ML estimates for materials that may not exist

Compound; Symmetry; Method; Debye-averaged speed of sound [km s⁻¹]
Ta8Ga10NiIr4Pt2; No. 156; ML-r²SCAN; 2.8
Ca4Y5Zr6Sb5; No. 46; ML-r²SCAN; 3.0
BaPt2S4; No. 11; ML-r²SCAN; 2.0
ScTiNi; No. 129; ML-r²SCAN; 3.2
Mg2In2Te5; No. 164; ML-r²SCAN+rVV10; 1.9
SbAs2Se6; No. 15; ML-r²SCAN+rVV10; 1.5
PtIn3; Pnma; ML-r²SCAN; 2.0
PdNiAuB; R3m; ML-r²SCAN; 2.2
La2Ir2O7; No. 36; ML-r²SCAN; 3.0
LaHf5Ir4; No. 123; ML-r²SCAN; 2.1
Sc2Ta6VIn2Pd2W5; No. 38; ML-r²SCAN; 2.6
Ba2Sc17; No. 166; ML-r²SCAN; 3.0
SrMgAs2Tl2; No. 164; ML-r²SCAN; 1.9
K4NiAs2; No. 166; ML-r²SCAN+rVV10; 2.1
Ca3As3Ge; No. 44; ML-r²SCAN; 3.1
Co5Sn2Ir5Au4; No. 99; ML-r²SCAN; 2.1
Sr3Ir2In4; No. 12; ML-r²SCAN; 1.9
La7Bi; No. 225; ML-r²SCAN; 1.8
LaCd3Bi3; No. 148; ML-r²SCAN+rVV10; 1.7
La7Si4NiGe3; No. 107; ML-r²SCAN; 2.8
NiSc(BO3)2; No. 2; ML-r²SCAN+U; 5.1
Al2Pd2Pt3; No. 12; ML-r²SCAN; 2.3
La2ZrRh4Ge3; No. 115; ML-r²SCAN; 2.5
BaZn2; No. 74; ML-r²SCAN; 1.4